Machine-learning estimates, not calculations

| Formula | Symmetry | System | Functional | Result |
|---|---|---|---|---|
| molybdenite (MoS2) | P63/mmc | interstitial O atom and Te substituting for S side by side | ML-estimated HSE06 | binding energy with pair and constituents neutral -0.09 eV |
| monoclinic HfO2 | P21/c | nearest-neighbor pair of lutetium at a hafnium site and a B_Hf substitution | ML-HSE06 | neutral binding energy 1.39 eV |
| CaF2 | Fm-3m | C_F substitution next to Cl replacing a F atom | ML-estimated HSE06 | binding energy (positive if they attract) (C_F(+5) + Cl_F(0) → C_F–Cl_F(+5)) 1.7 eV |
| SiGe, ordered as zinc blende (the real alloy is random) | - | nearest-neighbor pair of a Be_i interstitial and a S atom occupying a Ge site | ML-HSE06 | energy released by the reaction S_Ge(0) + Be_i(0) → S_Ge–Be_i(0) 0.93 eV |
| diamond-cubic Ge | - | extra Be atom between lattice sites paired with Na substituting for Ge at nearest-neighbour distance | ML-estimated HSE06 | binding energy (positive if they attract) (Na_Ge(-1) + Be_i(+2) → Na_Ge–Be_i(+1)) 1.64 eV |
| monoclinic ZrO2 | P21/c | 1NN complex of the Sb_Zr substitutional defect with interstitial O | estimated HSE06 | binding energy (positive if they attract) (between neutral defects) 1.16 eV |
| α-quartz SiO2 | - | Na on the Si sublattice paired with the C_i defect at nearest-neighbour distance | surrogate HSE06 | E_B (neutral) 6.26 eV |
| zinc-blende CdTe | - | B_Cd-Hf_Cd complex | ML-predicted HSE06 | fixed-charge binding energy (q = +3) -0.38 eV |
| rutile GeO2 | - | In at a site normally held by Ge and As at a site normally held by O on neighbouring sites | surrogate HSE06 | binding energy for As_O(0) + In_Ge(-1) → As_O–In_Ge(-1) -0.01 eV |
| silicon | - | Ag on Si's site next to interstitial Cr | ML-HSE06 | binding energy (attraction positive) for Ag_Si(-1) + Cr_i(+1) → Ag_Si–Cr_i(0) 1.41 eV |
| 4H-SiC | P63mc | Mg on Si's site next to Si on C's site | ML-estimated HSE06 | binding energy (positive if they attract) (Mg_Si(-2) + Si_C(0) → Mg_Si–Si_C(-2)) -0.3 eV |
| wurtzite GaN | - | W_Ga-V_Ga complex | ML-predicted HSE06 | reaction energy gain for W_Ga(+2) + v_Ga(0) → W_Ga–v_Ga(+2) 2.06 eV |